amorphous SiO2/HfO2 stack with an oxide layer whose cations are 75% beryllium and 25% thorium
functional: ML-DFT (r2SCAN)
remark: a learned potential made the glass; this method failed a lab check; the HfO2 is largely crystalline
threshold-voltage change (ΔVTH): -0.070 V